Learned estimates of DFT results:

ML-r²SCAN run on AlCrV₃Se₈ (#1), at a temperature of 300 K finished: constant-volume volumetric heat capacity ρc_v = 1.8 MJ/(m³ K)
ML-r2SCAN+rVV10 run on BaMgCdP₂ (#36), at a temperature of 300 K finished: constant-volume volumetric heat capacity ρc_v = 1.5 MJ/(m³ K)
ML-r2SCAN+U run on Ni2MgPdO6 (R3), at 300 K finished: constant-volume volumetric heat capacity ρc_v = 3.1 MJ/(m³ K)
ML-r²SCAN run on K₂SmF₅ (#62), at a temperature of 300 K finished: constant-volume volumetric heat capacity ρc_v = 2.3 MJ/(m³ K)
ML-r²SCAN run on Sm₂S₃ (samarium(III) sulfide) (#148), at a temperature of 300 K finished: constant-volume volumetric heat capacity ρc_v = 1.4 MJ/(m³ K)
ML-r²SCAN run on Sr₂Si (distrontium silicide) (#225), at a temperature of 300 K finished: constant-volume volumetric heat capacity ρc_v = 1.1 MJ/(m³ K)
ML-r²SCAN run on K₂Pt₃S₄ (#70), at a temperature of 300 K finished: constant-volume volumetric heat capacity ρc_v = 1.6 MJ/(m³ K)
ML-r²SCAN run on CaCuN (#15), at a temperature of 300 K finished: constant-volume volumetric heat capacity ρc_v = 2.3 MJ/(m³ K)
ML-r2SCAN+U run on In₂MgVO₆ (#146), at a temperature of 300 K finished: constant-volume volumetric heat capacity ρc_v = 2.8 MJ/(m³ K)
ML-r²SCAN run on Ho₂O₂Se (#164), at a temperature of 300 K finished: constant-volume volumetric heat capacity ρc_v = 2.1 MJ/(m³ K)
ML-r2SCAN+rVV10 run on As₂S₅ (arsenic pentasulfide) (#15), at a temperature of 300 K finished: constant-volume volumetric heat capacity ρc_v = 1.5 MJ/(m³ K)
ML-r²SCAN run on Sc₆Al₃CuSn₂P₁₂ (#42), at a temperature of 300 K finished: constant-volume volumetric heat capacity ρc_v = 1.9 MJ/(m³ K)
ML-r²SCAN run on Na₆CdS₄ (#186), at a temperature of 300 K finished: constant-volume volumetric heat capacity ρc_v = 1.7 MJ/(m³ K)
ML-r2SCAN+U run on CoZrTaO₆ (#102), at a temperature of 300 K finished: constant-volume volumetric heat capacity ρc_v = 2.8 MJ/(m³ K)
ML-r2SCAN+U run on Ba₃V₂MoO₉ (#164), at a temperature of 300 K finished: constant-volume volumetric heat capacity ρc_v = 2.6 MJ/(m³ K)
ML-r²SCAN run on Sr₆ZnRu₂O₁₂ (#139), at a temperature of 300 K finished: constant-volume volumetric heat capacity ρc_v = 2.5 MJ/(m³ K)
ML-r²SCAN run on Y6SeO12 (R-3), at 300 K finished: constant-volume volumetric heat capacity ρc_v = 2.5 MJ/(m³ K)
ML-r2SCAN+rVV10 run on K₂ZrAs₂S₆ (#147), at a temperature of 300 K finished: constant-volume volumetric heat capacity ρc_v = 1.5 MJ/(m³ K)
ML-r²SCAN run on ScPtSb (#216), at a temperature of 300 K finished: constant-volume volumetric heat capacity ρc_v = 1.8 MJ/(m³ K)
ML-r²SCAN run on Li₆O(PO₄)Cl (#216), at a temperature of 300 K finished: constant-volume volumetric heat capacity ρc_v = 2.8 MJ/(m³ K)
ML-r2SCAN+rVV10 run on Rb₂SrCaBr₆ (#14), at a temperature of 300 K finished: constant-volume volumetric heat capacity ρc_v = 1.1 MJ/(m³ K)
ML-r²SCAN run on Gd2Y2O4TeF2 (P21/c), at 300 K finished: constant-volume volumetric heat capacity ρc_v = 2.1 MJ/(m³ K)
ML-r²SCAN run on Cs₃K₂RbU₃O₁₂ (#107), at a temperature of 300 K finished: constant-volume volumetric heat capacity ρc_v = 1.9 MJ/(m³ K)
ML-r²SCAN run on Hf₃Ti₂Ge₅O₂₀ (#85), at a temperature of 300 K finished: constant-volume volumetric heat capacity ρc_v = 2.7 MJ/(m³ K)